Estimates for ideal, clean interfaces

[ML-predicted r²SCAN+rVV10] X₁-La₂SiO₅(100)/c-BN(110) stack: work of separation per unit area = 1.2 J/m^2
[ML-predicted r²SCAN+rVV10] Pm-3m VIr3(100) on Pm-3m CsPbBr3(100) (remark: this method failed a lab check: work of separation): work of separation per unit area = 1.4 J/m^2
[ML-predicted r²SCAN+rVV10] I4/mmm Ba2PbO4(001) on P4/mmm K2PdCl4(001): work of separation per unit area = 0.4 J/m^2
[ML-predicted r²SCAN+rVV10] orthorhombic Ru₂Si(001)/tetragonal CuInS₂(101) stack (remark: this method failed a lab check: work of separation): work of separation per unit area = 1.9 J/m^2
[ML-predicted r²SCAN+rVV10] cubic CoSi₂(110)/rhombohedral InF₃(011̄2) stack (remark: this method failed a lab check: work of separation): work of separation per unit area = 1 J/m^2
[ML-predicted r²SCAN+rVV10] rock-salt NdSb(100)/cubic VN(100) stack: work of separation per unit area = 1.2 J/m^2
[ML-predicted r²SCAN+rVV10] P63/mmc Ru(10-10) on R-3m KYS2(10-14) (remark: this method failed a lab check: work of separation): work of separation per unit area = 2 J/m^2
[ML-predicted r²SCAN+rVV10] F-43m BAs(110) on P63/mmc BaAgSb(0001): work of separation per unit area = 0.6 J/m^2
[ML-predicted r²SCAN+rVV10] fcc Pd(111)/cubic PbSe(110) stack (remark: this method failed a lab check: work of separation): work of separation per unit area = 1.8 J/m^2
[ML-predicted r²SCAN+rVV10] trigonal AgScSe₂(101̄0)/TiO₂(110) (P4₂/mnm) stack: work of separation per unit area = 1.2 J/m^2
[ML-predicted r²SCAN+rVV10] MAX-phase V₂GaC(0001)/trigonal Mg₄Ta₂O₉(0001) stack (remark: this method failed a lab check: work of separation): work of separation per unit area = 2.7 J/m^2
[ML-predicted r²SCAN+rVV10] rhombohedral LiPb(101̄1)/monoclinic HfO₂(101̄) stack (remark: this method failed a lab check: work of separation): work of separation per unit area = 1.5 J/m^2
[ML-predicted r²SCAN+rVV10] tetragonal Hf₂Ge(211)/orthorhombic Ni₂Ge(001) stack: work of separation per unit area = 3.8 J/m^2
[ML-predicted r²SCAN+rVV10] Au(001)/PbWO₄(001) interface (remark: this method failed a lab check: a work of adhesion's change between two substrates): interface separation energy = 0.6 J/m^2
[ML-predicted r²SCAN+rVV10] MoSi2-type TaNi₂(110)/cubic YbHg(111) stack: work of separation per unit area = 2.6 J/m^2
[ML-predicted r²SCAN+rVV10] rhombohedral Bi(011̄5)/fluorite-type PtIn₂(111) stack: work of separation per unit area = 1 J/m^2